Surrogate-model predictions

{"formula": "Ni3C(10-14) (R-3c) covered by Nb(100) (Im-3m)", "xc": "ML-r2SCAN+rVV10", "W_sep [J/m²]": 4.97}
{"formula": "VTc(110) (Pm-3m) covered by HoHg(110) (Pm-3m)", "xc": "ML-r2SCAN+rVV10", "W_sep [J/m²]": 3.14}
{"formula": "tetragonal zirconia-structured HfO2(001)/Sn(100) interface", "xc": "ML-r2SCAN+rVV10", "remark": "this method failed a lab check: a work of adhesion's change between two substrates", "W_sep [J/m²]": 0.46}
{"formula": "LiCl(110)/CuZn(110) interface", "xc": "ML-r2SCAN+rVV10", "remark": "this method failed a lab check: a work of adhesion's change between two substrates", "W_sep [J/m²]": 0.41}
{"formula": "WB2(0001) (P63/mmc) covered by WSi2(101) (I4/mmm)", "xc": "ML-r2SCAN+rVV10", "W_sep [J/m²]": 4.79}
{"formula": "CaMg2As2(0001) (P-3m1) covered by Ni3Ge(111) (Pm-3m)", "xc": "ML-r2SCAN+rVV10", "remark": "this method failed a lab check: work of separation", "W_sep [J/m²]": 1.5}
{"formula": "P-3m1 HfTe2(0001) on Cmcm LaRh(010)", "xc": "ML-r2SCAN+rVV10", "W_sep [J/m²]": 1.02}
{"formula": "TaNi2(112) (I4/mmm) covered by V3Si(110) (Pm-3n)", "xc": "ML-r2SCAN+rVV10", "W_sep [J/m²]": 5.47}
{"formula": "Nb2GaC(0001) (P63/mmc) covered by Zr2Ni(211) (I4/mcm)", "xc": "ML-r2SCAN+rVV10", "W_sep [J/m²]": 4.22}
{"formula": "Bi2Te2S(0001) (R-3m) covered by HoTl(100) (Pm-3m)", "xc": "ML-r2SCAN+rVV10", "remark": "this method failed a lab check: work of separation", "W_sep [J/m²]": 2.05}
{"formula": "P63/mmc NiAs(10-10) on P4mm BaTiO3(210)", "xc": "ML-r2SCAN+rVV10", "remark": "this method failed a lab check: work of separation", "W_sep [J/m²]": 0.79}
{"formula": "GaP(110) (F-43m) covered by C(100) (Fd-3m)", "xc": "ML-r2SCAN+rVV10", "W_sep [J/m²]": 3.56}
{"formula": "NbSi2(0001)/Sr(001) interface", "xc": "ML-r2SCAN+rVV10", "remark": "this method has passed no lab check, and failed one on pairs that react", "W_sep [J/m²]": 1.76}
{"formula": "Ba3V2O8(01-12) (R-3m) covered by Zr5Al3C(10-10) (P63/mcm)", "xc": "ML-r2SCAN+rVV10", "remark": "this method failed a lab check: work of separation", "W_sep [J/m²]": 0.96}
{"formula": "Ag(100) (Fm-3m) covered by Nb5Si3(110) (I4/mcm)", "xc": "ML-r2SCAN+rVV10", "W_sep [J/m²]": 2.51}
{"formula": "C(110) (Fd-3m) covered by ZrO2(111) (Fm-3m)", "xc": "ML-r2SCAN+rVV10", "W_sep [J/m²]": 1.49}
{"formula": "CaO2(001) (I4/mmm) covered by KInTe2(211) (I4/mcm)", "xc": "ML-r2SCAN+rVV10", "W_sep [J/m²]": 0.32}
{"formula": "HfN(110)/RuAl(110) interface", "xc": "ML-r2SCAN+rVV10", "remark": "this method has passed no lab check, and failed one on pairs that react", "W_sep [J/m²]": 3.75}
{"formula": "Pm-3m LaSn3(100) on Fm-3m K2PtCl6(110)", "xc": "ML-r2SCAN+rVV10", "remark": "this method failed a lab check: work of separation", "W_sep [J/m²]": 1.64}
{"formula": "Pnma YAlO3(100) on Fm-3m CdF2(110)", "xc": "ML-r2SCAN+rVV10", "W_sep [J/m²]": 1.71}
{"formula": "HfSiO4(100) (I41/amd) covered by CsBr(110) (Pm-3m)", "xc": "ML-r2SCAN+rVV10", "W_sep [J/m²]": 0.64}
{"formula": "P21/m ZrSe3(001) on I4/mmm Sr2ZnN2(001)", "xc": "ML-r2SCAN+rVV10", "W_sep [J/m²]": 0.75}
{"formula": "Ti2InN(0001) (P63/mmc) covered by Ir(100) (Fm-3m)", "xc": "ML-r2SCAN+rVV10", "W_sep [J/m²]": 7.14}
{"formula": "AlN(10-10) (P63mc) covered by MoP2(021) (Cmc21)", "xc": "ML-r2SCAN+rVV10", "remark": "this method failed a lab check: work of separation", "W_sep [J/m²]": 1.81}